Formula	Symmetry	Method	Remark	Result
scheelite-type LiYF4(101) covered by Ag(111)	-	ML-r2SCAN+rVV10	this method failed a lab check	ideal work of separation 0.4 J m⁻²
glassy Se0.67Ge0.24Sb0.05Te0.04	-	ML-r2SCAN+rVV10	a learned potential made the glass	material density 4.3 g cm⁻³
cubic ordered Cu2In0.5Ga0.5	No. 216	ML-r2SCAN meta-GGA	-	estimated band gap 0.0 eV
orthorhombic TlCs4Sb3O10	No. 31	ML-r2SCAN meta-GGA	-	mh* 6 m0